Machine-learning estimates, not calculations

| Formula | System | Theory | Remark | Result |
|---|---|---|---|---|
| wurtzite GaN | one Cl atom in place of a host N atom with the O_N substitutional defect as its nearest neighbour | estimated HSE06 | - | fixed-charge binding energy for Cl_N(+2) + O_N(+1) → Cl_N–O_N(+3) -0.82 eV |
| SiC | substitutional Mg on the Si sublattice diffusing with a Si vacancy, q = 0, 4H | ML-r2SCAN | - | migration energy 5.22 eV |
| polar orthorhombic HfO2 | V_O-Ni_i complex | estimated HSE06 | shallow levels aren't counted | transition level for -2/-3 relative to the VBM 5.66 eV |
| corundum (Al2O3) | substitutional Fe on the Al site paired with Fe occupying one Al site at nearest-neighbour distance | ML-HSE06 | - | binding energy in the neutral charge state 0.29 eV |